Values estimated by a neural network for known or invented materials (not first-principles results).

When ordered RaSe$_{0.25}$S$_{0.75}$(101) in C2/m (from the bulk band edges) is calculated with ML-r²SCAN+rVV10, the ionization energy is 4.49 eV.
When Sr$_2$Sn$_2$S$_5$(100) in Cmc2$_1$ (from the bulk band edges) is calculated with ML-HSE, the ionization energy is 5.37 eV.
When SrPtF$_6$(01-12) in R-3m (from the bulk band edges) is calculated with ML-r²SCAN, the ionization energy is 8.39 eV.
When the (131) surface of K3WN3 in Cmcm (from the bulk band edges) is calculated with ML-HSE, the ionization energy is 2.67 eV.
When Sr$_8$Ni$_2$Se$_5$O$_5$(110) in C2/m (from the bulk band edges) is calculated with ML-HSE, the ionization energy is 4.78 eV.
When Mg$_3$Ge$_3$Te$_4$Cl$_{12}$(01-1) in P1 (from the bulk band edges) is calculated with ML-r²SCAN+rVV10, the ionization energy is 6.43 eV.
We ran ML-HSE on Sr$_3$Au$_4$O$_9$(01-12) in R32 (from the bulk band edges) and found that its ionization energy is 6.30 eV.
We ran ML-r²SCAN on the (106) surface of BaGe(SbO4)2 in C2/m (from the bulk band edges) and found that its ionization energy is 7.73 eV.